ML-r²SCAN+rVV10 predicts that Dy2ErScSe6 (P2_1/m) has an incompressibility of 68 GPa.

ML-r²SCAN+rVV10 gives CuHgOCl (Pmma) a me* of 0.58 mₑ.

ML-r²SCAN+rVV10 predicts that the Sr4Ac2SbBr4F13(010) surface (Cc) has an ionisation energy of 6.50 eV.

ML-r²SCAN+rVV10 with HSE06 band edges gives SrZn2P2 (0001) [P-3m1] covered by copper (100) [Fm-3m] (remark: this method failed a lab check) an n-type barrier height of 0.65 eV.

ML-r2SCAN meta-GGA gives La3Bi5O8I4Br4 (Cmm2) an εs of 27.4.

ML-r²SCAN+rVV10 predicts that Pm-3m RuAl(110) on R-3m RbNdO2(0001) (remark: this method failed a lab check) has a W_sep of 0.43 J/m².

ML-BEEF-vdW, on RPBE's structures gives the Pt4Cu4Mg(301) surface (I4/mmm) a BEEF-vdW nitrogen adsorption energy E_ads of 0.61 eV.

ML-r2SCAN meta-GGA predicts that the TlCa4InTa2O12(100) surface (I4_1/a) has a surface energy σ of 1.28 J/m².